Predictions of a model fitted to DFT for real and hypothetical materials (not first-principles results)

[ML-r2SCAN+rVV10] Sc2H2BrCl3 (P3m1): electron mass (in the ab plane) = 4.1 m_e